Machine-learning estimates, not calculations

Calculations on hexagonal Re(10-10) with a cubic PdAs2(110) overlayer with surrogate r²SCAN+rVV10 yield a work of separation W_sep of 3.04 J/m2.
With surrogate r²SCAN+rVV10, we obtain for Al3Sc(111)/SrVO3(110) (cubic perovskite structure) (remark: this method has passed no lab check, and failed one on pairs that react) a work of separation W_sep of 1.64 J/m2.
With surrogate r²SCAN+rVV10, we obtain for rhombohedral RbHoSe2(10-14) with a hexagonal Sr(10-10) overlayer (remark: this method failed a lab check: work of separation) a work of separation W_sep of 0.85 J/m2.
With surrogate r²SCAN+rVV10, we obtain for P6/mmm TaB2(10-12) on F-43m AlP(110) (remark: this method failed a lab check: work of separation) a work of separation W_sep of 2.07 J/m2.